# Approximate values from a learned model for possibly hypothetical materials (not simulated directly)

ScTl₅S₄ in C2/m, monoclinic by ML-DFT (r2SCAN) -> shear modulus 9.9 GPa
IrPTe in P2₁3, cubic by ML-DFT (r2SCAN) -> shear modulus 115 GPa